Throughout this document, values are a machine-learned model's estimates of what the named functional would produce, not calculations or measurements. Some random noise has been added.

Going by ML-predicted HSE06, the binding energy (energy released when two neutral defects form a neutral pair) for an extra Mo atom between lattice sites adjacent to Cl substituting for As in zinc-blende AlAs should be 1.0 eV.
The ML-predicted HSE06 prediction for the neutral-pair binding energy (positive when the pair is more stable than its separate neutral parts) of the nearest-neighbour pair of Cl substituting for O and an extra S atom between lattice sites in BeO is 4.1 eV.
The ML-predicted HSE06 result for the defect binding energy (pair and separate parts all uncharged, positive means bound) of substitutional Ta on the Al site immediately neighbouring Co at an interstitial site in zinc-blende AlAs is 1.7 eV.
The value we adopt for the ML-predicted HSE06 binding energy (separated minus paired, all defects neutral) of a single Au interstitial adjacent to Pd occupying one Sn site in SnO is 1.0 eV.
Modelling one S atom in an interstitial position and the Cu-on-Ti substitution on neighbouring sites in anatase TiO2 (remark: all defects neutral) with ML-predicted HSE06, one finds that the defect-pair binding energy is 2.3 eV.
The short answer is that the ML-predicted HSE06 pairing energy (isolated neutral defects minus neutral pair, positive if bound) for one Cl atom in an interstitial position with F occupying one O site as its nearest neighbour in rutile TiO2 is 2.01 eV.
What does ML-predicted HSE06 give for the binding energy (neutral pair relative to its separate neutral parts, positive if bound) of a pair of adjacent defects in cubic BN comprising Cr at an interstitial site and one As atom in place of a host N atom? 0.9 eV.
In the case of one N atom in an interstitial position immediately neighbouring S occupying one N site in AlN (P63mc), the defect-pair binding energy (all species neutral, positive for attraction) from ML-predicted HSE06 is 2.8 eV.
The binding energy (cost of moving the two defects far apart, all species neutral) obtained with ML-predicted HSE06 for the Bi_N substitutional defect and one C atom in place of a host N atom in adjacent positions in the Si3N4 lattice is about 2.2 eV.
Modelling the In-on-Cu substitution immediately neighbouring substitutional P on the O site in cuprite Cu2O with ML-predicted HSE06, one finds that the pair binding energy (neutral charge states, negative if unbound) is about 1.4 eV.
Here the complex binding energy (sum of the two neutral formation energies minus that of the neutral pair) for an interstitial Ru atom as a nearest neighbour of an extra Mo atom between lattice sites in orthorhombic Si2N2O is given by ML-predicted HSE06 as 3.0 eV.
[ML-predicted HSE06] The neutral binding energy (referenced to the two isolated neutral defects, positive if pairing is favoured) for the Zn interstitial with a single Cr interstitial as its nearest neighbour in anatase TiO2 is 0.5 eV.
